Machine-learning estimates, not calculations

When interstitial Co (Coᵢ) diffusion in 4H-silicon carbide (q = +2) is calculated with ML-estimated r2SCAN meta-GGA, the migration barrier is 2.37 eV. When interstitial As (Asᵢ) diffusion in rock-salt magnesium oxide (q = +1) is calculated with surrogate r2SCAN meta-GGA, the migration barrier is 0.75 eV. We ran ML-r2SCAN meta-GGA on interstitial Ni (Niᵢ) diffusion in wurtzite zinc oxide (q = 0) and found that its migration barrier is 0.75 eV. When migration of the Be(Hf)–V(Hf) pair in monoclinic hafnium oxide (q = -6) is calculated with ML-estimated HSE06 hybrid DFT, the migration barrier is 1.92 eV. We ran estimated r2SCAN meta-GGA on interstitial Cr (Crᵢ) diffusion in zinc-blende ZnSe (q = 0) and found that its migration barrier is 0.74 eV. When interstitial Cr (Crᵢ) diffusion in garnet YAG (q = +3) is calculated with ML-r2SCAN meta-GGA, the migration barrier is 1.18 eV. We ran ML-r2SCAN meta-GGA on migration of the Sb(C)–V(C) pair in diamond-cubic carbon (q = 0) and found that its migration barrier is 9.97 eV. We ran estimated HSE06 hybrid DFT on B migration by the interstitial mechanism in Cu2O in Pn-3m (cuprite, charge +3) and found that its migration barrier is 1.06 eV.